Surrogate-model predictions

Q: What does ML-predicted HSE06 give for a C atom at an interstitial site beside K replacing a Zr atom in monoclinic ZrO2?
A: The binding energy (positive if they attract) (K_Zr(-3) + C_i(-1) → K_Zr–C_i(-4)) is -0.01 eV.

Q: What does surrogate HSE06 give for Ta at a site normally held by Hf in the first coordination shell of a single As atom replacing O in HfZrO4 [Pc] (an ordered alloy)?
A: The E_B (neutral) is 2.92 eV.

Q: What does ML-HSE06 give for phosphorus in place of one lanthanum atom beside arsenic substituting for oxygen in A-type La2O3?
A: The pair binding energy at total charge -3 is 1.33 eV.

Task: estimate the surrogate HSE06 result for selenium replacing an arsenic atom paired with a nickel atom at an interstitial site in zinc-blende BAs.
Answer: E_B (neutral) 0.03 eV

Task: estimate the surrogate HSE06 result for substitutional Si on the Hf sublattice paired with a K interstitial in ferroelectric orthorhombic HfO2.
Answer: binding energy for E_F pinned at the host's own trapped hole's level 0.25 eV

Q: What does ML-estimated HSE06 give for a complex of cadmium substituting for aluminum and gallium on the aluminum site in θ-Al2O3?
A: The binding energy (positive if they attract) (between neutral defects) is 0.02 eV.

Q: What does surrogate HSE06 give for a single Na interstitial paired with a single Al atom replacing Si at nearest-neighbour distance in 4H-SiC?
A: The binding energy (positive if they attract) (Fermi level at the conduction band's bottom) is 0.63 eV.

Q: What does surrogate HSE06 give for Ni in place of one Zn atom next to substitutional Si on the Zn sublattice in wurtzite ZnO?
A: The binding energy for E_F pinned at the valence band's top is -0.45 eV.

Task: estimate the ML-HSE06 result for a complex of B replacing a Sn atom and P substituting for Sn in rutile SnO2.
Answer: binding energy (positive if they attract) (B_Sn(+1) + P_Sn(+1) → B_Sn–P_Sn(+2)) 0.7 eV

Task: estimate the ML-estimated HSE06 result for a Be_Ga substitution paired with selenium at an oxygen site in β-Ga2O3 [C2/m].
Answer: energy gain upon Be_Ga(-1) + Se_O(0) → Be_Ga–Se_O(-1) 0.49 eV

Q: What does ML-HSE06 give for the Ca_B-Na_B complex in cubic BN?
A: The complex binding energy for total charge 0 is 2.14 eV.

Q: What does ML-estimated HSE06 give for a complex of the Mn_In substitutional defect and the Ca-on-Zn substitution at nearest-neighbour separation in InGaZnO4 [P2/m] (an ordered alloy)?
A: The binding energy of the neutral pair is 0.1 eV.

Task: estimate the ML-HSE06 result for a complex of a Cu interstitial and a Na interstitial in diamond cubic Si [Fd-3m].
Answer: binding energy of the neutral pair 0.37 eV

Q: What does ML-estimated HSE06 give for a complex of Zn on the Al site and a N atom at an interstitial site in rhombohedral LaAlO3?
A: The binding energy (Fermi level at mid-gap) is 0.21 eV.

Task: estimate the estimated HSE06 result for Zn occupying one Ga site as a nearest neighbour of Y occupying one Ga site in wurtzite GaN [P63mc].
Answer: pair binding energy for a Fermi level at the conduction band's bottom 0.05 eV

Task: estimate the ML-estimated HSE06 result for the S_P substitutional defect immediately neighbouring the Ta_In substitutional defect in zinc-blende InP.
Answer: binding energy at E_F = mid-gap -0.52 eV